A fitted model's guesses for materials that may not exist (not calculations)

orthorhombic Ba₂ZnNiO₅ in No. 38 by ML-HSE06 => predicted E_gap 2.2 eV